These calculated values have been blurred a little, so none is exact

Task: estimate the approximate DFT-HSE06 result for F incorporated on the O sublattice complexed with Si incorporated on the Hf sublattice in polar orthorhombic hafnium oxide in Pca21, No. 29 (remark: some electrons of F_O–Si_Hf(-5) may be the host's own; F_O–Si_Hf(-5) may not be converged; the host may rearrange around F_O–Si_Hf(-5)).
Answer: pair binding energy (positive if bound) for F(O)[1-] + Si(Hf)[2-] + 2 e⁻ -> (F(O)-Si(Hf))[5-] 1.55 eV

Task: estimate the approximate DFT-HSE06 result for Ge incorporated on the Zr sublattice complexed with interstitial O in monoclinic zirconia in P21/c, No. 14.
Answer: pair binding energy (positive if bound) for Ge(Zr)[2-] + O(i)[2-] -> (Ge(Zr)-O(i))[4-] -0.14 eV